{"compound": "Ti₃PtIn₂", "space_group": "P4/mmm, no. 123", "method": "ML-r²SCAN", "daylight through a 10 nm film [%]": 25}